Estimated by a model fitted to DFT

BAs (F-43m), Mn interstitial migration, zinc-blende, +2 charge state
functional: ML-estimated DFT (r2SCAN)
migration barrier: 1.87 eV

ceria (CeO<sub>2</sub>) (Fm-3m), C<sub>Ce</sub>-Be<sub>i</sub> complex
functional: ML-hybrid DFT (HSE06)
binding energy (positive if they attract) (C_Ce(-4) + Be_i(0) → C_Ce–Be_i(-4)): 2.74 eV

c-In<sub>2</sub>O<sub>3</sub>, C<sub>O</sub>-Cl<sub>O</sub> complex
functional: ML-hybrid DFT (HSE06)
binding energy (positive if they attract) (Fermi level at mid-gap): -1.16 eV

AlN, Na<sub>Al</sub>-v<sub>N</sub> complex
functional: ML-estimated hybrid DFT (HSE06)
remark: shallow levels aren't counted
transition level above valence band (+2/+1): 0.43 eV

baddeleyite-type HfO<sub>2</sub>, F<sub>i</sub>-Li<sub>i</sub> complex
functional: surrogate hybrid DFT (HSE06)
binding energy (positive if they attract) (F_i(-1) + Li_i(+1) → F_i–Li_i(0)): 0.67 eV

anatase TiO2 (I41/amd), Sr on Ti's site next to Ti on O's site
functional: surrogate hybrid DFT (HSE06)
remark: shallow levels aren't counted
transition level above valence band (+4/+2): 2.52 eV

zinc-blende ZnSe (F-43m), interstitial Cu next to interstitial Cu
functional: ML-predicted hybrid DFT (HSE06)
binding energy (positive if they attract) (between neutral defects): 1.16 eV

SiC (F-43m), P interstitial migration, 3C, neutral
functional: ML-predicted DFT (r2SCAN)
migration barrier: 1.53 eV